Surrogate-model predictions

ZnO (10-10)/RbSmSe2 (10-11) stack | estimated r2SCAN+rVV10 | work of separation 0.6 J/m²